These calculated values have been blurred a little, so none is exact.

Result for the Al0.875Ga0.125As0.0625Sb0.9375–Zn0.5Mg0.5S0.25Te0.75 heterointerface on a (110) GaSb substrate (remark: this method failed a lab check: barrier for electrons), approximate HSE06 + spin-orbit coupling level, conduction-band edge of Zn0.5Mg0.5S0.25Te0.75 above that of Al0.875Ga0.125As0.0625Sb0.9375: about 0.1 eV.
With approximate DFT (r2SCAN), the energy of segregation to the interface from within GaN for As in place of N at the interface of In0.25Ga0.75N on GaN(0001) (2.85×10¹⁴ per cm²) is -0.3 eV.
Result for Be in place of Ga or In at the interface of In0.25Ga0.75As on GaAs(001) (1.56×10¹⁴ per cm²), approximate DFT (r2SCAN) level, energy of segregation to the interface from within GaAs: -0.14 eV.
Method: approximate r2SCAN+rVV10 with HSE06 band edges; property: conduction-band edge of ZrSSe above that of HfS2; structure: 1L-ZrSSe/1L-HfS2; value: -0.54 eV.
Method: approximate hybrid DFT (HSE06); property: site energy when replacing aluminum in the second atomic layer of AlN, with the main interface site taken as zero; structure: Cd in place of Al or Ga at the interface of AlN on GaN(0001) (2.85×10¹⁴ per cm²); value: -0.02 eV.
Note that the approximate r2SCAN (Ansatz, on a learned potential's structure, coarse mesh) GB segregation energy E_seg per defect for the O-decorated Σ9(114) GB of W (interstitial position 1) is about -2.14 eV.
The approximate DFT (r2SCAN) result for the solute energy relative to the main interface site (Si site, third atomic layer on the Si side) of substitutional P on Ge or Si sites at the Ge/Si(110) interface (1.59×10¹⁴ per cm²) is about 0.02 eV.
Method: approximate HSE06 + spin-orbit coupling; property: segregation energy E_seg from the bulk; structure: B for Si in the film (site 3, with 2 Ti and 4 Si as neighbours) at a contact of amorphous Ti0.33Si0.67 on Si, sample 3; value: about -0.5 eV.
The entry for substitutional B on the Ge site at the GaAs/Ge(001) interface (1.55×10¹⁴ per cm²) records the approximate DFT (r2SCAN) ΔE_seg (bulk Ge → interface) as about -0.14 eV.
Method: approximate hybrid DFT (HSE06); property: migration barrier along [1 0 1]; structure: interstitial iron diffusion in monoclinic zirconia (P2_1/c, monoclinic, triply positive, unpaired electrons: 3) (remark: If the spin changes on the way, to 5 unpaired electrons, the barrier in r2SCAN could be as low as 2.87 eV; If the spin changes on the way, to 5 unpaired electrons, the barrier in HSE06 could be as low as 2.59 eV); value: about 3.26 eV.
The table lists the approximate hybrid DFT (HSE06) charge-state transition level (−/5+) under the CBM for N_O in anatase titanium dioxide (I4_1/amd) as 1.66 eV.
Evaluating the association energy (neutral defects, isolated defects minus complex) for the (Na_Zn–In_Zn) defect complex in wurtzite zinc oxide (P6_3mc) (remark: a level of Na_Zn may be missing) with approximate hybrid DFT (HSE06) gives 3.16 eV.
Modelling the AlxGa1−xP (x = 0.3125)–AlP heterointerface on a (110) GaP substrate with approximate HSE06 + spin-orbit coupling, one finds that the valence-band edge of Al0.3125Ga0.6875P above that of AlP is 0.4 eV.
Approximate hybrid DFT (HSE06) association energy (neutral defects, isolated defects minus complex) for the (H_i–Cu_Ga) defect complex in zincblende gallium arsenide: 2.44 eV.
The Qd for diffusion of rhodium-site gallium via rhodium vacancies in cubic rhodium (Fm-3m, fcc), according to approximate DFT (r2SCAN), is 3.73 eV.
At the approximate hybrid DFT (HSE06) level, the charge-state transition level (2−/0) referenced to the VBM for the (Si_Al–Ge_Al) defect complex in alpha-alumina is about 6.21 eV.
